Estimates, from a fitted model

ML-estimated fundamental band gap [electron-volts]
Sr4V2S6O21: 2.79
Gd2 I9 Rb3: 3.29
Zn0.96Mn0.04S: 3.59
Se0.99O0.01: 1.92